Ba2Zn2OSe2F2 (space group I4/mmm) was studied in ML-r2SCAN shifted to the HSE06 gap, where its birefringence (λ = 589 nm) equals 0.123.
Within ML-r2SCAN, Sc17Cu3Pd6Ru3 (space group Pnma) is found to have a T_Debye of 304 K.